Estimates for ideal, clean interfaces

When a LaNi<sub>2</sub> (110)/Pt (111) stack is calculated with surrogate r²SCAN+rVV10, the interface separation energy is 4.11 J/m².
We ran surrogate r²SCAN+rVV10 on I4/mmm TiGa3(001) on Pbam Bi2Al4O9(010) (remark: this method failed a lab check: work of separation) and found that its interface separation energy is 1.53 J/m².
We ran surrogate r²SCAN+rVV10 on a LiI (110)/CdF<sub>2</sub> (110) stack and found that its interface separation energy is 0.84 J/m².
We ran surrogate r²SCAN+rVV10 on the NbSi<sub>2</sub> (0001) (C40 type)/K (110) interface (remark: this method has passed no lab check, and failed one on pairs that react) and found that its work of interfacial separation per unit area is 0.93 J/m².
When the C (110) (diamond structure)/Sc (0001) interface is calculated with surrogate r²SCAN+rVV10 (remark: this method failed its lab check), the work of interfacial separation per unit area is 5.26 J/m².
We ran surrogate r²SCAN+rVV10 on P42/mnm TaO2(100) on R-3c AlF3(10-11) (remark: this method failed a lab check: work of separation) and found that its interface separation energy is 2.19 J/m².
When a Pb (111)/ZnV<sub>2</sub>O<sub>6</sub> (001) stack is calculated with surrogate r²SCAN+rVV10 (remark: this method failed a lab check: work of separation), the interface separation energy is 0.38 J/m².
When a CuAl<sub>2</sub> (101)/NiO (100) stack is calculated with surrogate r²SCAN+rVV10 (remark: this method failed a lab check: work of separation), the interface separation energy is 1.21 J/m².
We ran surrogate r²SCAN+rVV10 on R-3 CaSnF6(01-12) on Pm-3m LaAlO3(110) and found that its interface separation energy is 1.24 J/m².
We ran surrogate r²SCAN+rVV10 on the IrO<sub>2</sub> (100) (rutile type)/Pd (001) interface (remark: this method has passed no lab check, and failed one on pairs that react) and found that its work of interfacial separation per unit area is 2.49 J/m².
When the Ti-ended TiB<sub>2</sub> (0001) (aluminium diboride type)/Li (110) interface is calculated with surrogate r²SCAN+rVV10 (remark: this method has passed no lab check, and failed one on pairs that react), the work of interfacial separation per unit area is 2.23 J/m².
We ran surrogate r²SCAN+rVV10 on a Na<sub>2</sub>HgO<sub>2</sub> (001)/AgBr (100) stack and found that its interface separation energy is 0.38 J/m².
When a Ti<sub>3</sub>Al (0001)/Ba<sub>5</sub>Nb<sub>4</sub>O<sub>15</sub> (0001) stack is calculated with surrogate r²SCAN+rVV10 (remark: this method failed a lab check: work of separation), the interface separation energy is 1.9 J/m².
We ran surrogate r²SCAN+rVV10 on the SrVO<sub>3</sub> (110) (cubic perovskite type)/V (110) interface (remark: this method has passed no lab check, and failed one on pairs that react) and found that its work of interfacial separation per unit area is 3.08 J/m².
We ran surrogate r²SCAN+rVV10 on a CrB (010)/cubic PbTiO<sub>3</sub> (110) stack (remark: this method failed a lab check: work of separation) and found that its interface separation energy is 2.44 J/m².
When a TbHg (100)/Ir<sub>3</sub>Si<sub>4</sub> (100) stack is calculated with surrogate r²SCAN+rVV10, the interface separation energy is 3.55 J/m².